Machine-learning estimates, not calculations

| Compound | Space group | System | Method | Remark | Result |
|---|---|---|---|---|---|
| 4H-CSi | #186 | Au substituting for C complexed with Te substituting for C (AuC–TeC) | ML-HSE | - | binding energy (neutral pair from neutral constituents, positive if bound) 2.57 eV |
| zinc-blende GaAs | F-43m | Se on As's site next to a vacancy of As | estimated HSE | - | binding energy (Se<sub>As</sub><sup>•</sup> + Va<sub>As</sub>′ → (Se<sub>As</sub>-Va<sub>As</sub>)<sup>×</sup>, positive if bound) 0.55 eV |
| bixbyite In2O3 | Ia-3 | Zn on In's site next to interstitial C | surrogate HSE | - | binding energy (Fermi level at the host's own trapped hole's level, positive if bound) 1.89 eV |
| monoclinic HfO2 | P21/c | interstitial Hf next to interstitial Li | ML-predicted HSE | - | binding energy (Fermi level in the middle of the gap, positive if bound) -0.54 eV |
| c-BN | - | Si substituting for B complexed with Cl in an interstitial position (Si<sub>B</sub>–Cl<sub>i</sub>) | ML-predicted HSE | - | binding energy (Si<sub>B</sub><sup>•</sup> + Cl<sub>i</sub><sup>×</sup> → (Si<sub>B</sub>-Cl<sub>i</sub>)<sup>•</sup>, positive if bound) 0.37 eV |
| wurtzite GaN | #186 | In substituting for Ga complexed with Na substituting for Ga (InGa–NaGa) | surrogate HSE | shallow levels aren't counted | charge-state transition level (0/-1) referenced to the VBM 0.62 eV |
| zinc-blende GaSb | F-43m | Lu on Ga's site next to Zn on Ga's site | ML-HSE | - | binding energy (neutral pair from neutral constituents, positive if bound) 0.06 eV |
| rutile GeO<sub>2</sub> | - | In hopping between interstitial positions, singly positive | surrogate HSE | - | migration barrier 0.7 eV |
| ordered Hf<sub>0.5</sub>Zr<sub>0.5</sub>O<sub>2</sub> | #7 | C substituting for Zr complexed with P substituting for Hf (CZr–PHf), an ordered alloy | ML-estimated HSE | - | binding energy (C<sub>Zr</sub><sup>•••</sup> + P<sub>Hf</sub><sup>•</sup> → (C<sub>Zr</sub>-P<sub>Hf</sub>)<sup>••••</sup>, positive if bound) 1.03 eV |
| sinoite (N<sub>2</sub>OSi<sub>2</sub>) | - | O-on-N antisite complexed with a vacant O site (ON–VO) | ML-predicted HSE | shallow levels aren't counted | charge-state transition level (-1/-2) under the CBM 0.55 eV |
| cubic O<sub>3</sub>Y<sub>2</sub> | #206 | La substituting for Y complexed with N substituting for O (LaY–NO) | ML-predicted HSE | - | binding energy (Fermi level at the conduction band minimum, positive if bound) 0.02 eV |
| monoclinic ZrO2 | P21/c | C on Zr's site next to a vacancy of Zr | ML-estimated HSE | shallow levels aren't counted | charge-state transition level (-2/-4) referenced to the VBM 1.93 eV |